# Neural-network predictions for real and hypothetical materials (not calculations)

| compound | symmetry | system | functional | remark | result |
|---|---|---|---|---|---|
| Ge11VO24 | P1 | - | ML-r2SCAN+U | - | electron effective mass 14.0 m0 |
| Sn4AgPr2Li | P-421m | - | ML-DFT (r2SCAN) | - | G-modulus 32.1 GPa |
| SrPd5 (10-10) [P6/mmm] deposited on Cu2ZnSiTe4 (001) [I-42m] | - | - | ML-r2SCAN+rVV10 with HSE06 band edges | this method failed a lab check | Schottky barrier height for electrons 0.52 eV |
| B4As4H13NO2 | P21 | - | ML-hybrid DFT (HSE06) | - | estimated band gap Eg 4.00 eV |
| 2L-NbTe2 | - | - | ML-r2SCAN+rVV10 | this method failed a lab check | separation energy per unit area 0.452 J/m^2 |
| Pb2Cd6Tl8Ca3Se15 | Cc | F on the Se site | ML-hybrid DFT (HSE06) | further charges may be stable | (1+/0) donor level above the valence band 1.34 eV |
| Hf6Re3B2Mo7Ir3(11-23) | R3m | - | ML-RPBE | - | N adsorption energy (RPBE) -2.00 eV |
| amorphous silicon hafnium oxynitride (Hf/(Si+Hf) = 0.43, N/(N+O) = 0.46) | - | - | ML-r2SCAN with HSE06's shift | a learned potential made the glass; this method failed a lab check | estimated Tauc gap 4.01 eV |
| Hg0.3125Cd0.6875Te–Hg0.5Mg0.5Te heterointerface, pseudomorphic on CdTe(001) | - | - | ML-HSE06+SOC | this method failed a lab check | CBM of Hg0.5Mg0.5Te relative to Hg0.3125Cd0.6875Te 0.25 eV |
| Pt2Fe6C | P-3m1 | - | ML-r2SCAN, quasi-harmonic to first order | - | average linear CTE at room temperature (r2SCAN) 11.1 ppm/K |
| YMgAl3SnN6 | P21 | - | ML-DFT (r2SCAN) | - | G-modulus 80 GPa |
| C12H8O10P2Mo2 | P-1 | - | ML-r2SCAN+rVV10 | - | electron effective mass 7.7 m0 |
| InSc3Hf2Sr2Ge4 | P4/mmm | - | ML-DFT (r2SCAN) | - | incompressibility 63 GPa |
| amorphous Ge0.23Te0.43Se0.34 | - | - | ML-r2SCAN with HSE06's shift | a learned potential made the glass; this method failed a lab check | estimated Tauc gap 0.94 eV |
| GeO | P-62m | - | ML-r2SCAN+U | - | direction-averaged coefficient of linear thermal expansion (CLTE) at room temperature 15.6 ppm/K |
| La0.5Y0.5InO3–BaHf0.5Sn0.5O3 heterointerface, pseudomorphic on LaLu0.75Y0.25O3(001) | - | - | an ML model of a dielectric-dependent hybrid+SOC | this method failed a lab check | VBM of La0.5Y0.5InO3 relative to BaHf0.5Sn0.5O3 0.52 eV |
| Al0.6875Ga0.3125N/In0.0625Al0.3125Ga0.625N on AlN(0001) | - | - | ML-HSE06+SOC | this method failed a lab check | VBM of Al0.6875Ga0.3125N relative to In0.0625Al0.3125Ga0.625N -0.52 eV |
| VPd3Sr2Sb4 | P-4m2 | - | ML-DFT (r2SCAN) | - | formation enthalpy -0.75 eV per atom |
| ZnCsSb | I4/mmm | - | ML-r2SCAN+rVV10 | - | electron effective mass 0.37 m0 |
| C10H7FN2O2 | P21 | - | ML-r2SCAN+rVV10 | - | electron effective mass 6.9 m0 |
| Zn3Sb2Pd6Ru2W2 | I-4m2 | - | ML-DFT (r2SCAN) | - | intraband plasma frequency 2.89 eV |
| Sc3TiAl7Ni6 | P-1 | - | ML-DFT (r2SCAN) | - | intraband plasma frequency 2.72 eV |
| YIr2 on ZnS(001) | - | - | ML-r2SCAN with HSE06 band edges | this method failed a lab check | Schottky barrier height for electrons 0.85 eV |
| amorphous Ge0.48Te0.21Se0.15S0.16 | - | - | ML-r2SCAN with HSE06's shift | a learned potential made the glass; this method failed a lab check | estimated Tauc gap 0.62 eV |